Machine-learning estimates, not calculations

| Compound | Space group | Case | Theory | Remark | Result |
|---|---|---|---|---|---|
| orthorhombic F3Y | Pnma | interstitial As diffusion, 3+ charge state | estimated HSE | - | migration barrier 1.73 eV |
| zincblende GaP | F-43m | interstitial Hf diffusion, 4+ charge state | ML-estimated r²SCAN | - | migration barrier 2.26 eV |
| quartz (O2Si) | P3_221 | As–Zr defect pair (As_O–Zr_Si) | ML-predicted HSE | - | complex binding energy (As_O⁺² + Zr_Si⁰ ⇌ (As_O-Zr_Si)⁺², positive if bound) 1.83 eV |
| rutile O2Ti | - | Li–K defect pair (Li_Ti–K_i) | ML-predicted HSE | - | complex binding energy (Li_Ti⁻¹ + K_i⁺¹ ⇌ (Li_Ti-K_i)⁰, positive if bound) 0.44 eV |
| C | Fd-3m | Bi–Sn defect pair (Bi_C–Sn_C) | ML-estimated HSE | shallow levels aren't counted | (+1/0) donor level above the valence band 3.01 eV |
| cubic CeO2 | - | Sc–Si defect pair (Sc_Ce–Si_Ce) | estimated HSE | - | complex binding energy (Sc_Ce⁰ + Si_Ce⁺¹ ⇌ (Sc_Ce-Si_Ce)⁺¹, positive if bound) 0.69 eV |
| m-O2Zr | - | La–Se defect pair (La_Zr–Se_O) | estimated HSE | shallow levels aren't counted | (+1/-1) transition level above the valence band 1.95 eV |
| Al | Fm-3m | B migration by the vacancy mechanism, fcc, on Al's site, paired with a vacancy of Al | ML-r²SCAN | - | migration barrier 1.26 eV |
| 4H-CSi | - | Ga–Co defect pair (Ga_Si–Co_i) | estimated HSE | - | complex binding energy (Ga_Si⁻¹ + Co_i⁺² ⇌ (Ga_Si-Co_i)⁺¹, positive if bound) 1.32 eV |
| diamond cubic Si | Fd-3m | P on Si's site next to interstitial Si | ML-HSE | - | complex binding energy (P_Si⁺¹ + Si_i⁻¹ ⇌ (P_Si-Si_i)⁰, positive if bound) 1.2 eV |
| beta-N4Si3 | - | S–O defect pair (S_N–O_i) | estimated HSE | shallow levels aren't counted | (+1/-1) transition level above the valence band 1.75 eV |
| monoclinic HfO2 | P21/c | Be on Hf's site next to La on Hf's site | ML-HSE | shallow levels aren't counted | (+1/0) donor level above the valence band 0.49 eV |
| GaInO4Zn | P2/m | Ag–Y defect pair (Ag_Zn–Y_In), an ordered alloy | ML-predicted HSE | - | complex binding energy (neutral defects, positive if bound) 0.06 eV |
| zincblende GeSi | - | Lu–S defect pair (Lu_Si–S_Si), an ordered alloy | ML-HSE | - | complex binding energy (neutral defects, positive if bound) 1.15 eV |
| α-quartz GeO2 | P3_121 | interstitial W diffusion, 4+ charge state | estimated r²SCAN | - | migration barrier 1.45 eV |
| CuAu-I ordered InGaAs2 | P-4m2 | interstitial Cr next to interstitial N, an ordered alloy | ML-HSE | - | complex binding energy (neutral defects, positive if bound) 1.22 eV |
| wurtzite GaN | P6_3mc | B–Ta defect pair (B_Ga–Ta_Ga) | ML-HSE | - | complex binding energy (B_Ga⁰ + Ta_Ga⁰ ⇌ (B_Ga-Ta_Ga)⁰, positive if bound) 0.34 eV |
| cubic O3Y2 | - | Ca–Fe defect pair (Ca_Y–Fe_Y) | estimated HSE | - | complex binding energy (neutral defects, positive if bound) 0.85 eV |
| HfO4Zr | Pc | F–Sb defect pair (F_O–Sb_Zr), an ordered alloy | surrogate HSE | shallow levels aren't counted | (-2/-3) triple acceptor level below the conduction band 0.37 eV |
| cubic O3Sc2 | Ia-3 | Be–C defect pair (Be_Sc–C_O) | ML-HSE | shallow levels aren't counted | (+3/+1) transition level above the valence band 3.25 eV |
| cuprite Cu2O | - | Mg–P defect pair (Mg_Cu–P_O) | ML-estimated HSE | - | complex binding energy (Fermi energy at the conduction band edge, positive if bound) 0.26 eV |
| periclase (MgO) | - | N–Co defect pair (N_O–Co_i) | ML-estimated HSE | shallow levels aren't counted | (-1/-2) double acceptor level above the valence band 6.42 eV |
| rutile SnO2 | P42/mnm | Cl on O's site next to interstitial Mn | surrogate HSE | shallow levels aren't counted | (+4/+3) transition level below the conduction band 1.97 eV |
| zincblende AsGa | - | Na–Si defect pair (Na_Ga–Si_As) | ML-predicted HSE | - | complex binding energy (Na_Ga⁰ + Si_As⁻¹ ⇌ (Na_Ga-Si_As)⁻¹, positive if bound) 0.43 eV |
| β-Ga2O3 | C2/m | interstitial Cr diffusion, 2+ charge state | ML-predicted r²SCAN | - | migration barrier 0.66 eV |
| h-BN | P6_3/mmc | C–Y defect pair (C_N–Y_B) | ML-predicted HSE | - | complex binding energy (Fermi energy at mid-gap, positive if bound) 0.4 eV |
| bromellite (BeO) | - | F–In defect pair (F_O–In_Be) | ML-HSE | - | complex binding energy (F_O⁻³ + In_Be⁻¹ ⇌ (F_O-In_Be)⁻⁴, positive if bound) 2.16 eV |
| wurtzite AlN | P63mc | Ba on Al's site next to interstitial Be | ML-HSE | shallow levels aren't counted | (+1/-1) transition level below the conduction band 0.96 eV |
| zincblende GaSb | - | Fe–vacancy defect pair (Fe_Ga–v_Sb) | estimated HSE | - | complex binding energy (Fe_Ga⁻¹ + v_Sb⁻¹ ⇌ (Fe_Ga-v_Sb)⁻², positive if bound) 0.47 eV |
| tetragonal O3SrTi | I4/mcm | interstitial Ta diffusion, 2+ charge state | ML-HSE | - | migration barrier 2.11 eV |
| Ge | Fd-3m | Pd migration by the interstitial mechanism, diamond-cubic, charge +1 | ML-estimated HSE | - | migration barrier 0.13 eV |
| 2H-MoS2 | - | I–Mg defect pair (I_S–Mg_Mo) | surrogate HSE | shallow levels aren't counted | (-1/-2) double acceptor level above the valence band 0.67 eV |